Surrogate-model predictions for real and hypothetical materials (not simulated directly)

With ML-r²SCAN+rVV10, we obtain for Cr2Si2TeS (space group I-4m2, No. 119) a 33 component of the elastic stiffness tensor in Voigt notation of 83 GPa.